Estimates, from a fitted model

Columns: ML-estimated Poisson's ratio; ML-estimated shear modulus [GPa]; ML-estimated average atomic volume [Å³/atom]; ML-estimated microhardness [gigapascals]
Ag₂Se₀.₁S₀.₉ is 0.42 10.6 19.3 0.388
La₀.₅Pr₂.₅NbO₇ is 0.27 66 14.5 7.1
Eu2MgO7Sn2 (I4/mmm) is 0.28 68 13.4 9.3
CaGe₂S₅ is 0.28 19.4 23 2.40
SiN is 0.20 78 12.0 14.8
Ca₅Ge₂C₂O₁₃ (#14) is 0.31 37.1 12.7 4.39
YLaMo is 0.33 21.9 27 1.86
Ba₀.₄₂Ni₄Sb₇.₂₆Sn₄.₇₄ is 0.27 43.5 23 4.78
GeW₂C is 0.29 126 12.9 8.5
Cu2AlB2 is 0.29 78 10.1 10.5
TiMoCAs is 0.26 114 13.1 7.8
Sr₃HfBe₂ is 0.24 14.5 31 1.69
CaNdCl₅ is 0.31 16.1 25 0.97
Li₄Pt₂IF₁₅ is 0.28 17.6 12.2 2.53
Zr₀.₉₇Y₀.₀₃O₁.₉₇₁ is 0.30 89 11.5 11.0
MoNbMn is 0.30 89 15.0 8.0